These calculated values have been blurred a little, so none is exact

α-quartz GeO₂, nitrogen–silicon defect pair (N_O–Si_Ge) | approximate DFT-HSE06 (remark: the host may rearrange around N_O–Si_Ge(+2)) | transition level above valence band (+2/+1): 1.13 eV
polar orthorhombic HfO₂ (space group Pca2₁), lanthanum–scandium defect pair (La_Hf–Sc_Hf) | approximate DFT-HSE06 (remark: the host may rearrange around La_Hf–Sc_Hf(+1); the host may rearrange around La_Hf–Sc_Hf(0)) | transition level above valence band (+1/0): 0.53 eV
α-quartz O₂Si, carbon–fluorine defect pair (C_O–Fᵢ) | approximate DFT-HSE06 (remark: C_O–F_i can rearrange into a lower defect) | transition level above valence band (+1/0): 2.3 eV
diamond cubic Si (space group Fd3̄m), phosphorus–vacancy defect pair (P_Si–V_Si) | approximate DFT-HSE06 | transition level above valence band (+1/0): 0.64 eV